tetragonal Ra<sub>6</sub>Ti<sub>2</sub>Sn<sub>2</sub>H<sub>18</sub>Pt<sub>5</sub> [P4/mmm, no. 123]; ML-r2SCAN meta-GGA; hole density of states mass 2.11 m_e
orthorhombic ZnNi<sub>3</sub> [Fmm2, no. 42]; ML-r2SCAN meta-GGA; interband ε2 (0.5 eV) 75